These calculated values have been blurred a little, so none is exact

Task: estimate the approximate HSE06 hybrid DFT result for Ge on Zr's site next to N on O's site in monoclinic ZrO2 in P21/c (remark: the host may rearrange around Ge_Zr–N_O(+7); Ge_Zr–N_O(+7) may not be converged; Ge_Zr–N_O(+5) has rearranged away from the named sites).
Answer: (7+/5+) charge transition level above the VBM 1.14 eV

Task: estimate the approximate HSE06 hybrid DFT result for a Sn dopant on a Hf site adjacent to a Ba dopant on a Hf site in monoclinic HfO₂.
Answer: association energy (Ba_{Hf}[2-] + Sn_{Hf}[0] ⇌ (Ba_{Hf}-Sn_{Hf})[2-], positive if bound) 0.53 eV

Task: estimate the approximate HSE06 hybrid DFT result for an Y dopant on an Al site adjacent to a N dopant on an O site in α-Al₂O₃ in R3̄c, No. 167.
Answer: acceptor ionization energy (0/-) 3.54 eV

Task: estimate the approximate HSE06 hybrid DFT result for Si on the C site adjacent to an Al dopant on a Si site in 4H-SiC (remark: Al_Si–Si_C(+5) may not be converged; Al_Si–Si_C(+4) may not be converged).
Answer: (5+/4+) charge transition level above the VBM -0.38 eV